Estimates, from a fitted model

In Mg0.84Fe0.16O, ML-estimated electronic permittivity is 3.39.
What's the ML-estimated electronic dielectric constant of GeV4O8? It's 6.7.